# Predictions of a model fitted to DFT for real and hypothetical materials

intermetallic Ce3Cr (Pm), (30-1)-oriented surface; ML-r²SCAN; E_surf 1.0 J m⁻²
LaRh2 on GaP(001); ML-r²SCAN; areal energy density of the interface -0.3 J m⁻²
Mg3Hf5B8 (magnesium hafnium boride) (P-6m2), (10-10)-oriented surface; an ML model of the study of adsorption in HSE06 (starting from r²SCAN's structures); adsorption energy E_ads of O at the HSE06 level -2.9 eV
YCoO2 (Amm2), Mg on Co's site; ML-r²SCAN with HSE06 band edges (remark: further charges may be stable); transition level ε(0/1-) measured from the VBM 1.0 eV
intermetallic Nb5Ir7 (Pmm2), (011)-oriented surface; ML-r²SCAN; E_surf 2.6 J m⁻²
intermetallic Mg4CuAgIr10 (P-4m2); ML-r²SCAN; shear modulus 92 GPa
2L-Cr3S4; ML-r²SCAN+rVV10 (remark: this method failed a lab check); work of separation W_sep 0.37 J m⁻²
Cu2BaGeSe4 (P3121), substitutional Bi impurity at the Ge site (BiGe); ML-r²SCAN+rVV10 with HSE06 band edges (remark: further charges may be stable); transition level ε(1+/0) measured from the VBM 0.6 eV
In0.3125Al0.3125Ga0.375As0.5Sb0.5–In0.375Al0.625As0.6875Sb0.3125 heterointerface, strained to InP (001); ML-HSE06+SOC (remark: this method failed a lab check); valence band offset of In0.3125Al0.3125Ga0.375As0.5Sb0.5 with respect to In0.375Al0.625As0.6875Sb0.3125 0.3 eV
GaAs0.1875Sb0.8125/AlAs on InAs(110); ML-HSE06+SOC (remark: this method failed a lab check); conduction band offset of AlAs with respect to GaAs0.1875Sb0.8125 0.1 eV
RbLiGa2Cl8 (rubidium lithium gallium chloride) (R-3); ML-r²SCAN+rVV10; effective mass of electrons 0.6 m_0
Pt3Tc on a-HfO2; ML-r²SCAN (remark: a learned potential made the glass; this method failed a lab check); EWF 4.8 eV